Learned estimates of DFT results for possibly hypothetical materials:

At the ML-r²SCAN+rVV10 with HSE06 band edges level, tetragonal Ti$_5$Si$_4$ (001)/monoclinic ScNbO$_4$ (010) (remark: this method failed a lab check) shows an n-type Schottky barrier of 0.8 eV.
At the ML-r²SCAN+rVV10 with HSE06 band edges level, tetragonal TiAl$_3$ (112)/cubic GeTe (111) (remark: this method failed a lab check) shows an n-type Schottky barrier of 0.2 eV.
According to ML-r²SCAN+rVV10 with HSE06 band edges, antifluorite Ir$_2$P (100)/monoclinic Ba$_2$TiO$_4$ (010) (remark: this method failed a lab check) has an n-type Schottky barrier of 2.9 eV.
At the ML-r²SCAN+rVV10 with HSE06 band edges level, B2 NdZn (111)/ferroelectric orthorhombic HfO$_2$ (100) (remark: this method failed a lab check; 4f levels left out) shows an n-type Schottky barrier of 1.2 eV.
According to ML-r²SCAN+rVV10 with HSE06 band edges, monoclinic MoTe$_2$ (001)/rhombohedral CaCO$_3$ (10$\bar{1}$1) (remark: this method failed a lab check) has an n-type Schottky barrier of 4.6 eV.
At the ML-r²SCAN+rVV10 with HSE06 band edges level, face-centered cubic Pt (110)/triclinic Ca$_2$V$_2$O$_7$ (101), coincidence cell 2 (remark: this method failed a lab check) shows an n-type Schottky barrier of 1.2 eV.
At the ML-r²SCAN+rVV10 with HSE06 band edges level, face-centered cubic Au (100)/orthorhombic Ca$_2$Ge (011) (remark: this method failed a lab check) shows an n-type Schottky barrier of 0.6 eV.
According to ML-r²SCAN+rVV10 with HSE06 band edges, body-centered cubic Mo (100)/hexagonal AlN (10$\bar{1}$0) (remark: this method failed a lab check) has an n-type Schottky barrier of 2.6 eV.
At the ML-r²SCAN+rVV10 with HSE06 band edges level, orthorhombic VB (010)/ReO3-type UO$_3$ (100) (remark: this method failed a lab check) shows an n-type Schottky barrier of 0.3 eV.
According to ML-r²SCAN+rVV10 with HSE06 band edges, bct In (110)/tetragonal SnF$_4$ (001) (remark: this method failed a lab check) has an n-type Schottky barrier of 0.0 eV.
At the ML-r²SCAN+rVV10 with HSE06 band edges level, C2/m NbAs2(001) on Pnma LaGaO3(001) (remark: this method failed a lab check) shows an n-type Schottky barrier of 1.7 eV.
According to ML-r²SCAN+rVV10 with HSE06 band edges, D0a Cu$_3$Al (001)/zinc-blende BN (110) (remark: this method failed a lab check) has an n-type Schottky barrier of 2.7 eV.
According to ML-r²SCAN+rVV10 with HSE06 band edges, α-Co$_2$Si (101)/cubic CoAl$_2$O$_4$ (111) (remark: this method failed a lab check) has an n-type Schottky barrier of 3.0 eV.
At the ML-r²SCAN+rVV10 with HSE06 band edges level, MgCu2-type YNi$_2$ (100)/t-HfO$_2$ (001) (remark: this method failed a lab check) shows an n-type Schottky barrier of 1.5 eV.
At the ML-r²SCAN+rVV10 with HSE06 band edges level, cubic ZrN (100)/orthorhombic Bi$_2$TeO$_6$ (010) (remark: this method failed a lab check) shows an n-type Schottky barrier of 0.3 eV.
According to ML-r²SCAN+rVV10 with HSE06 band edges, Cmcm FeAl6(001) on Pnma SnSe(100) (remark: this method failed a lab check) has an n-type Schottky barrier of 0.3 eV.
At the ML-r²SCAN+rVV10 with HSE06 band edges level, P63/mmc Ru(10-10) on Fm-3m PbSe(100) (remark: this method failed a lab check) shows an n-type Schottky barrier of -0.1 eV.
At the ML-r²SCAN+rVV10 with HSE06 band edges level, tetragonal Pt$_3$Ge (101)/tetragonal SmSF (001) (remark: this method failed a lab check; 4f levels left out) shows an n-type Schottky barrier of 0.0 eV.
At the ML-r²SCAN+rVV10 with HSE06 band edges level, hexagonal Ho (10$\bar{1}$0)/stannite-type Ag$_2$ZnSnS$_4$ (001) (remark: this method failed a lab check; 4f levels left out) shows an n-type Schottky barrier of 0.4 eV.
At the ML-r²SCAN+rVV10 with HSE06 band edges level, hexagonal Ta$_2$AlC (0001)/cubic NaBr (100) (remark: this method failed a lab check) shows an n-type Schottky barrier of 0.9 eV.
At the ML-r²SCAN+rVV10 with HSE06 band edges level, C49 ZrSi$_2$ (010)/orthorhombic perovskite NdScO$_3$ (101) (remark: this method failed a lab check; 4f levels left out) shows an n-type Schottky barrier of 2.0 eV.
According to ML-r²SCAN+rVV10 with HSE06 band edges, hexagonal PtSn (10$\bar{1}$0)/B3 AlSb (110), coincidence cell 2 (remark: this method failed a lab check) has an n-type Schottky barrier of 1.1 eV.
According to ML-r²SCAN+rVV10 with HSE06 band edges, hexagonal ScB$_2$ (10$\bar{1}$1)/pyroxene-type BiGaO$_3$ (010) (remark: this method failed a lab check) has an n-type Schottky barrier of 0.4 eV.
According to ML-r²SCAN+rVV10 with HSE06 band edges, tetragonal MoSi$_2$ (101)/monoclinic Gd$_3$BiO$_3$ (100) (remark: this method failed a lab check; 4f levels left out) has an n-type Schottky barrier of 0.9 eV.
At the ML-r²SCAN+rVV10 with HSE06 band edges level, B1 NdS (100)/trigonal BaSb$_2$O$_6$ (11$\bar{2}$0) (remark: this method failed a lab check; 4f levels left out) shows an n-type Schottky barrier of 0.6 eV.
At the ML-r²SCAN+rVV10 with HSE06 band edges level, hexagonal YSi$_2$ (10$\bar{1}$0)/cubic GaSb (110) (remark: this method failed a lab check) shows an n-type Schottky barrier of 0.4 eV.
At the ML-r²SCAN+rVV10 with HSE06 band edges level, orthorhombic WP$_2$ (010)/tetragonal Cu$_2$ZnSnSe$_4$ (100) (remark: this method failed a lab check) shows an n-type Schottky barrier of 0.2 eV.
According to ML-r²SCAN+rVV10 with HSE06 band edges, 3C-Ag (111)/tetragonal Ba$_2$ZrO$_4$ (001) (remark: this method failed a lab check) has an n-type Schottky barrier of 2.2 eV.
At the ML-r²SCAN+rVV10 with HSE06 band edges level, Cmcm ZrSi(010) on P42/nmc HfO2(001) (remark: this method failed a lab check) shows an n-type Schottky barrier of 1.7 eV.
At the ML-r²SCAN+rVV10 with HSE06 band edges level, Fd-3m LaNi2(110) on C2/c SrSiO3(11-1), fit 3 (remark: this method failed a lab check) shows an n-type Schottky barrier of 1.1 eV.
At the ML-r²SCAN+rVV10 with HSE06 band edges level, P63/mcm Zr5Al3C(10-10) on Pnnm PtO2(100) (remark: this method failed a lab check) shows an n-type Schottky barrier of 0.8 eV.
According to ML-r²SCAN+rVV10 with HSE06 band edges, cubic ScSb (100)/rhombohedral LiTaO$_3$ (11$\bar{2}$0) (remark: this method failed a lab check) has an n-type Schottky barrier of 0.7 eV.